Estimates for ideal, clean interfaces

fcc Cu (111)/monoclinic Pd$_5$B$_2$ (201) interface
functional: ML-r2SCAN+rVV10
work of separation: 3.2 J m-2

Mn5Si3-type Y$_5$Si$_3$ (10-10)/cubic FeSi (110) interface
functional: ML-r2SCAN+rVV10
remark: this method failed a lab check: work of separation
work of separation: 3.3 J m-2

Cu$_3$Au (111) bonded to LiF (110)
functional: ML-r2SCAN+rVV10
remark: this method failed a lab check: a work of adhesion's change between two substrates
work of separation: 0.5 J m-2

cubic LuS (100)/orthorhombic ZrSi (010) interface
functional: ML-r2SCAN+rVV10
work of separation: 2.1 J m-2

Fd-3m LaRu2(111) on P63/mmc Mo2GaC(0001)
functional: ML-r2SCAN+rVV10
work of separation: 3.4 J m-2

rhombohedral double perovskite Ba$_2$BiSbO$_6$ (10-14)/orthorhombic FeSe$_2$ (010) interface
functional: ML-r2SCAN+rVV10
work of separation: 0.8 J m-2

tetragonal FeNi (100)/orthorhombic CsCuO (010) interface
functional: ML-r2SCAN+rVV10
remark: this method failed a lab check: work of separation
work of separation: 0.5 J m-2

trigonal Ta$_2$C (0001)/cubic CoSi (111) interface
functional: ML-r2SCAN+rVV10
work of separation: 5.3 J m-2

R-3 YI3(0001) on P63/mmc BN(0001)
functional: ML-r2SCAN+rVV10
work of separation: 0.2 J m-2

NiAl (110) bonded to Na$_2$O (111)
functional: ML-r2SCAN+rVV10
remark: this method failed a lab check: a work of adhesion's change between two substrates
work of separation: 0.6 J m-2

ζ-Fe2N-type V$_2$C (010)/calcium ferrite-type SrIn$_2$O$_4$ (001) interface
functional: ML-r2SCAN+rVV10
remark: this method failed a lab check: work of separation
work of separation: 2.6 J m-2

tetragonal Nb$_4$N$_5$ (001)/A15 Cr$_3$Si (100) interface
functional: ML-r2SCAN+rVV10
work of separation: 3.3 J m-2

hexagonal WS$_2$ (0001)/trigonal B$_2$O$_3$ (01-11) interface
functional: ML-r2SCAN+rVV10
work of separation: 0.2 J m-2

B2 NdCd (110)/orthorhombic Ir$_3$Si$_4$ (100) interface
functional: ML-r2SCAN+rVV10
work of separation: 2.7 J m-2

cubic ZrN (100)/face-centered cubic Al (100) interface
functional: ML-r2SCAN+rVV10
work of separation: 1.8 J m-2

face-centered cubic Pb (110)/tetragonal Ni$_3$P (110) interface
functional: ML-r2SCAN+rVV10
work of separation: 1.6 J m-2

Pt (111) bonded to MoSi$_2$ (101)
functional: ML-r2SCAN+rVV10
remark: this method has passed no lab check, and failed one on pairs that react
work of separation: 4.5 J m-2

tetragonal TaP (103)/rhombohedral Bi$_4$Se$_3$ (0001) interface
functional: ML-r2SCAN+rVV10
work of separation: 0.7 J m-2

Pm-3m ZrRh3(100) on Fd-3m MgAl2O4(100)
functional: ML-r2SCAN+rVV10
remark: this method failed a lab check: work of separation
work of separation: 2.7 J m-2

tetragonal ZnF$_2$ (100)/cubic antiperovskite Na$_3$OCl (100) interface
functional: ML-r2SCAN+rVV10
work of separation: 1.4 J m-2

P63/mcm Hf5Si3(10-10) on Fm-3m Co2FeAl(110)
functional: ML-r2SCAN+rVV10
work of separation: 4.3 J m-2

Y (0001) bonded to Al-ended Ti$_2$AlN (0001)
functional: ML-r2SCAN+rVV10
remark: this method has passed no lab check, and failed one on pairs that react
work of separation: 2.8 J m-2

face-centered cubic Pt (111)/CrSi2-type TaGe$_2$ (10-10) interface
functional: ML-r2SCAN+rVV10
work of separation: 4 J m-2

orthorhombic ScGe$_2$ (010)/C15 PrPt$_2$ (110) interface
functional: ML-r2SCAN+rVV10
work of separation: 3.2 J m-2

Ag (001) bonded to rutile-structured SiO$_2$ (110)
functional: ML-r2SCAN+rVV10
remark: this method failed a lab check: a work of adhesion's change between two substrates
work of separation: 0.8 J m-2

WC-type ZrTe (10-11)/hexagonal NiSb (0001) interface
functional: ML-r2SCAN+rVV10
work of separation: 3.1 J m-2

high-temperature BaGeO$_3$ (001)/zircon-type CaCrO$_4$ (101) interface
functional: ML-r2SCAN+rVV10
work of separation: 0.9 J m-2

tetragonal Rb$_2$HgO$_2$ (001)/orthorhombic RuP$_2$ (101) interface
functional: ML-r2SCAN+rVV10
work of separation: 0.4 J m-2

hexagonal MgB$_2$ (10-10)/zircon-type YVO$_4$ (100) interface
functional: ML-r2SCAN+rVV10
remark: this method failed a lab check: work of separation
work of separation: 1.7 J m-2

cubic SrPd$_2$ (110)/orthorhombic perovskite SrNbO$_3$ (100) interface
functional: ML-r2SCAN+rVV10
work of separation: 2 J m-2

orthorhombic PrScO$_3$ (001)/tetragonal ZnSnP$_2$ (110) interface
functional: ML-r2SCAN+rVV10
work of separation: 1.3 J m-2

CrB-type TaB (010)/cubic PbSe (100) interface
functional: ML-r2SCAN+rVV10
remark: this method failed a lab check: work of separation
work of separation: 2.6 J m-2